Sr3MgGe2O8 (space group No. 15) by ML-DFT (r2SCAN) (remark: without LO-TO splitting) → ω_max(Γ) 851 cm^-1
Sr2MgIrO6 (space group No. 87) by ML-DFT (r2SCAN) (remark: without LO-TO splitting) → ω_max(Γ) 789 cm^-1
LiSb3O8 (space group P21/c) by ML-DFT (r2SCAN) (remark: without LO-TO splitting) → ω_max(Γ) 841 cm^-1
Ca6Nb2O11 (space group No. 1) by ML-DFT (r2SCAN) (remark: without LO-TO splitting) → ω_max(Γ) 777 cm^-1
Fr2V4O9 (space group No. 84) by ML-r2SCAN+U (remark: without LO-TO splitting) → ω_max(Γ) 1018 cm^-1
Gd2O2(CN2) (space group P-3m1) by ML-DFT (r2SCAN) (remark: without LO-TO splitting) → ω_max(Γ) 2124 cm^-1
Ba6Y2Al4O15 (space group No. 121) by ML-r2SCAN+U (remark: without LO-TO splitting) → ω_max(Γ) 844 cm^-1
Ca8Cr3RhTa4O24 (space group No. 2) by ML-r2SCAN+U (remark: without LO-TO splitting) → ω_max(Γ) 850 cm^-1